Machine-learning estimates for known or invented materials

| formula | theory | remark | conduction band offset Ec(second layer) − Ec(first layer) [eV] |
|---|---|---|---|
| β-Al0.25In0.5Ga1.25O3–β-Al1.5Ga0.5O3 heterointerface, coherently strained to (010)-oriented β-Ga2O3 | an ML model of a dielectric-dependent hybrid+SOC | this method failed a lab check | 1.77 |
| β-In0.5Ga1.5O3–β-Al0.5In0.5GaO3 heterointerface, coherently strained to (−201)-oriented β-Ga2O3 | an ML model of a dielectric-dependent hybrid+SOC | this method failed a lab check | 0.26 |
| β-Al0.25In0.5Ga1.25O3–β-Al0.25Ga1.75O3 heterointerface, coherently strained to (−201)-oriented β-Al0.25Ga1.75O3 | an ML model of a dielectric-dependent hybrid+SOC | this method failed a lab check | 0.27 |
| Ba0.5Sr0.5Hf0.25Ti0.75O3–PbHf0.25Sn0.75O3 heterointerface, coherently strained to (001)-oriented BaTiO3 | an ML model of a dielectric-dependent hybrid+SOC | this method failed a lab check | 0.30 |
| PbTiO3–BiAl0.25Y0.75O3 heterointerface, coherently strained to (001)-oriented CaTiO3 | an ML model of a dielectric-dependent hybrid+SOC | this method failed a lab check | 1.16 |
| KNbO3–Ba0.5Pb0.5TiO3 heterointerface, coherently strained to (001)-oriented BiAl0.75Sc0.25O3 | an ML model of a dielectric-dependent hybrid+SOC | this method failed a lab check | 0.53 |
| β-Ga2O3–β-AlGaO3 heterointerface, coherently strained to (−201)-oriented β-Al0.25In0.25Ga1.5O3 | an ML model of a dielectric-dependent hybrid+SOC | this method failed a lab check | 0.82 |
| β-Al0.5In0.25Ga1.25O3–β-Al1.25Ga0.75O3 heterointerface, coherently strained to (001)-oriented β-Ga2O3 | an ML model of a dielectric-dependent hybrid+SOC | this method failed a lab check | 0.90 |
| AgTa0.75Nb0.25O3–SrZrO3 heterointerface, coherently strained to (001)-oriented Ca0.5Pb0.5Hf0.25Sn0.75O3 | an ML model of a dielectric-dependent hybrid+SOC | this method failed a lab check | 1.94 |
| Ba0.5Pb0.5Ti0.75Ge0.25O3–Ba0.5Ca0.5Sn0.75Ti0.25O3 heterointerface, coherently strained to (001)-oriented KNb0.5Sb0.5O3 | an ML model of a dielectric-dependent hybrid+SOC | this method failed a lab check | 1.11 |
| BiYO3/BaSnO3 on PbHfO3(001) | an ML model of a dielectric-dependent hybrid+SOC | this method failed a lab check | -2.06 |
| LaGaO3–K0.5Ag0.5SbO3 heterointerface, coherently strained to (001)-oriented BaSn0.75Ti0.25O3 | an ML model of a dielectric-dependent hybrid+SOC | this method failed a lab check | -3.65 |